Estimated by a model fitted to DFT

* theta-aluminum oxide, W_Al–C_O: ML-estimated HSE pairing energy (positive means attraction) for neutral pair from neutral constituents 3.14 eV
* wurtzite gallium nitride, C_Ga–As_Ga: surrogate HSE pairing energy (positive means attraction) for EF at the CBM 1.33 eV
* m-hafnia, V_Hf–La_Hf: ML-HSE pairing energy (positive means attraction) for (La_Hf-V_Hf) (q = -5) from La_Hf (q = -1) + V_Hf (q = -4) -0.21 eV
* β-Ga2O3 (C2/m), Cl on O's site next to interstitial Fe: ML-HSE pairing energy (positive means attraction) for (Cl_O-Feᵢ) (q = +1) from Cl_O (q = +1) + Feᵢ (q = 0) 0.02 eV
* HZO (Pc), V_Hf–Li_Hf, ordered alloy structure: ML-estimated HSE pairing energy (positive means attraction) for (Li_Hf-V_Hf) (q = 0) from Li_Hf (q = 0) + V_Hf (q = 0) 1.46 eV
* monoclinic zirconium dioxide, N_O–As_O: ML-estimated HSE pairing energy (positive means attraction) for neutral pair from neutral constituents 2.28 eV
* diamond cubic silicon, Niᵢ–Coᵢ: ML-HSE pairing energy (positive means attraction) for EF at midgap 0.11 eV
* α-quartz silica (P3₂21), Oᵢ–Fᵢ: surrogate HSE pairing energy (positive means attraction) for (Fᵢ-Oᵢ) (q = -1) from Fᵢ (q = -1) + Oᵢ (q = 0) 0.91 eV
* 4H-silicon carbide (P6₃mc), V_C–Cl_Si: ML-HSE pairing energy (positive means attraction) for EF at the CBM 3.17 eV
* hafnon (hafnium silicate), Lu_Si–B_Si: ML-predicted HSE pairing energy (positive means attraction) for (B_Si-Lu_Si) (q = 0) from B_Si (q = 0) + Lu_Si (q = 0) 1.47 eV
* anatase titanium dioxide, Zr_Ti–F_O: estimated HSE pairing energy (positive means attraction) for (F_O-Zr_Ti) (q = +1) from F_O (q = +1) + Zr_Ti (q = 0) -0.09 eV
* zincblende gallium arsenide, N_As–Li_Ga: ML-HSE pairing energy (positive means attraction) for (Li_Ga-N_As) (q = -1) from Li_Ga (q = -1) + N_As (q = 0) 0.69 eV
* wurtzite aluminum nitride, Te_N–B_Al: estimated HSE pairing energy (positive means attraction) for (B_Al-Te_N) (q = +3) from B_Al (q = +1) + Te_N (q = +2) 1.73 eV
* hexagonal lanthana (P3̄m1), Feᵢ–Ba_La: surrogate HSE pairing energy (positive means attraction) for (Ba_La-Feᵢ) (q = 0) from Ba_La (q = -1) + Feᵢ (q = +1) 0.32 eV
* diamond-cubic germanium (Fd3̄m), Zn_Ge–N_Ge: ML-HSE pairing energy (positive means attraction) for EF at the CBM 0.6 eV
* BN (F-43m), Li on B's site next to Si on B's site: ML-predicted HSE pairing energy (positive means attraction) for neutral pair from neutral constituents 5.83 eV